Machine-learning estimates for possibly hypothetical materials (not calculations).

We ran ML-r2SCAN meta-GGA on Pd3Ni2Sn in Pmma, orthorhombic and found that its ω_p is 3.52 eV.
We ran ML-r2SCAN meta-GGA on YNiCoSn in F-43m and found that its ω_p is 3.01 eV.